ML estimates for known or invented materials

- NdKTe2 [#166]: ML-r2SCAN+rVV10 and r2SCAN Fröhlich coupling constant α for electrons 1.6
- InAsS4 [#74]: ML-r2SCAN shifted to the HSE06 gap zero-frequency electronic refractive index 2.6
- TlTaF6 [P2/c]: ML-r2SCAN + SOC VB spin splitting 0.0 meV
- TaCu2Fr2Te4 [#21]: ML-r2SCAN+rVV10 mean atomic volume 34 Å³/atom